Approximate values from a learned model for materials that may not exist.

orthorhombic VPaS3 in No. 62
functional: ML-r2SCAN
net moment: 0.439 μB/atom

cubic SnHgAgRh in No. 216
functional: ML-r2SCAN+rVV10
net moment: 0.000 μB/atom

tetragonal Y8BiTe2Pt4 in No. 127
functional: ML-r2SCAN
net moment: 0.000 μB/atom

trigonal Sn12Co2Fe7MnGd4 in No. 156
functional: ML-r2SCAN
net moment: 0.114 μB/atom

orthorhombic IrNiO4 in No. 65
functional: ML-PBE0
net moment: 0.001 μB/atom

trigonal Cd12Ca7Rb2P12S2 in No. 156
functional: ML-HSE06
net moment: 0.000 μB/atom

tetragonal SnAu2BeS4 in No. 82
functional: ML-r2SCAN
net moment: 0.000 μB/atom

trigonal Ni2Fe2Ga2La3Li2 in No. 164
functional: ML-r2SCAN
net moment: 0.001 μB/atom